Rough figures, taken from calculations and perturbed at random

| Formula | Symmetry | Case | Theory | Remark | Result |
|---|---|---|---|---|---|
| polar orthorhombic HfO2 | Pca2_1 | defect pair of a substitutional Mg impurity at the Hf site and a substitutional Ta impurity at the Hf site | approximate hybrid DFT (HSE06) | some electrons of Mg_Hf–Ta_Hf(-5) may be the host's own; Mg_Hf–Ta_Hf(-5) may not be converged | transition level above valence band (-2/-5) 5.61 eV |
| 4H-SiC | P6_3mc | defect pair of a C-on-Si antisite defect and a substitutional F impurity at the C site | approximate hybrid DFT (HSE06) | - | transition level above valence band (+2/+1) 1.4 eV |